# Machine-learning estimates for materials that may not exist (not simulated directly)

ML-r²SCAN with HSE06 band edges run on FrLi2As3O9 (P-1), interstitial Li, in the growth that favours it most (remark: further charges may be stable) finished: midgap formation energy = 0.38 eV
ML-r²SCAN, quasi-harmonic to first order run on ThCd₄Au₈ (R3̄) finished: direction-averaged linear expansion coefficient α_L(300 K) computed with the r2SCAN functional = 17.4 ×10⁻⁶ K⁻¹
ML-G0W0@HSE06 with spin-orbit coupling run on Na₈Tl₃As₂O₆F₉ (I4mm) finished: estimated band gap = 5.08 eV
ML-r2SCAN run on NdZn₂Si₂ (411) (I4/mmm) finished: vacuum work function = 3.91 eV
ML-r²SCAN+rVV10 run on melt-quenched amorphous Sc₁₃Te₃₂Se₅₅ (remark: a learned potential made the glass) finished: mass density = 4.87 g/cm³
ML-r2SCAN run on SrAlNSn₂ (P4/nmm) finished: ω_p = 5.11 eV
ML-r²SCAN+rVV10 with HSE06 band edges run on monolayer WSi2N4 on Sn(101) (remark: this method failed a lab check) finished: electron injection barrier = 1.09 eV
ML-r2SCAN run on Sc5Si3 on Si(001), with segregated O finished: interfacial energy σ = -0.42 J/m2